Estimates, from a fitted model

# ML-estimated energy of formation [eV per atom]; ML-estimated shear modulus μ [GPa]; ML-estimated bulk modulus [GPa]
LiTcO4: -1.70 16.2 28.4
B3 H12 Sc1: -0.18 9.1 13.8
Fe3 O12 Sc5: -3.06 73 180
Ba1 F7 Sb1: -3.08 20.7 35.5
CaSr2: -0.03 6.5 14.2
Ti5.1Si0.9N5.4: -1.66 163 269
Co1 Rh2: 0.02 118 235
Ba6Dy4Ru3O18: -2.88 72 141
CClO2: -0.59 4.70 7.4
Bi0.91As1.09S3: -0.24 16.8 29.1
CuSi: -0.04 60 119
La1 Ni2 Sn1: -0.52 28.9 85
Al1 H6 K3: -0.32 14.8 22.1
EuFe2: 0.00 35.0 81
Br3 Tm1: -2.16 8.9 17.3
P2 S3: -0.25 11.0 13.7